## Ag(001)/Li2O(110)
ML-r²SCAN+rVV10 results
remark: this method failed a lab check
work of separation: 0.82 J m⁻²

## YReO5 (yttrium rhenium oxide) (C222_1)
ML-PBE0 results
remark: without LO-TO splitting
highest optical phonon frequency at Γ: 1033 1/cm

## CeNi9Ge4 (P3m1)
ML-r2SCAN results
intraband plasma frequency: 2.09 eV

## KY2S3 (potassium yttrium sulfide) (P-3m1), (01-12) surface plane
ML-PBEsol results
surface energy: 0.50 J m⁻²